Within ML-r2SCAN+rVV10, the (310) surface plane of RbSbO3 (Pm-3m) is found to have a surface energy of 1.03 J/m2. Hf5Nb2In2Se10S6 (P4mm) was studied in ML-r2SCAN+rVV10, where its formation energy per atom equals -1.29 eV/atom.